Estimates for ideal, clean interfaces

Compound; Theory; Work per unit area to separate the interface into two free surfaces [J m⁻²]
Ia-3 Mg3P2(100) on P4/nmm BiOI(001); surrogate r2SCAN+rVV10; 0.31
DyH2(111) with a Co2Si(001) overlayer; surrogate r2SCAN+rVV10; 2.46